Q: What does ML-r2SCAN give for orthorhombic Ag2NdGe in Pnma?
A: The E_form is -0.4 eV atom⁻¹.